Compound & Space group & System & Method & Remark & Result \\
\hline
V$_{2}$B$_{3}$ on an O-terminated diamond(001) substrate & - & - & ML-r2SCAN with HSE06 band edges & this method failed a lab check & barrier height Φ$_{Bn}$ 3.50 eV \\
SrAgAl & Cmcm & - & ML-r2SCAN & - & K$_{0}$ 43.6 GPa \\
LaV2Bi2 & P4/nmm & (101) surface & ML-r2SCAN & - & surface energy σ 0.79 J m-2 \\
melt-quenched amorphous Se$_{0.7}$Ge$_{0.24}$Nb$_{0.06}$ & - & - & ML-r2SCAN+rVV10 & a learned potential made the glass & gravimetric density 4.21 g cm⁻³ \\